Estimates from a network trained on simulations for real and hypothetical materials:

[ML-r²SCAN] Ce3FeAlS7 (P63), at 300 K: isotopically pure lattice thermal conductivity = 0.9 W/m-K
[ML-r²SCAN] Zr2Be3Si(11-20) slab (P63/mmc): workfunction = 4.3 eV
[ML-r2SCAN, quasi-harmonic to first order] Ni6CdZnB4 (C2/m): α_V/3 at 300 K (r2SCAN) = 11 10⁻⁶/K
[ML-r²SCAN] IrV on amorphous ZrO2 with 2 O/nm² between them (remark: a learned potential made the glass): ideal work of separation with unrelaxed surfaces = 3.6 J m-2